tetragonal Au₄Cd₃Si in I4/mmm, (101) slab by ML-r2SCAN meta-GGA -> specific surface energy 0.6 J m⁻²
triclinic AgCu₃O₁₅Sr₃W₃ in P1 by ML-HSE06 hybrid DFT -> predicted E_gap 1.8 eV
amorphous Sb38In17Te45 by ML-r2SCAN+rVV10 (remark: a learned potential made the glass) -> formation energy -0.1 eV atom⁻¹
orthorhombic O₃W in Amm2, neutral vacancy on the oxygen sublattice (V_O), at the O-rich extreme by ML-r2SCAN+rVV10 -> E_form 3.4 eV